Estimated by a model fitted to DFT

[ML-HSE06] 4H-SiC, Cl on C's site next to Co on Si's site (remark: shallow levels aren't counted): +1/0 level below the conduction band minimum = 1.06 eV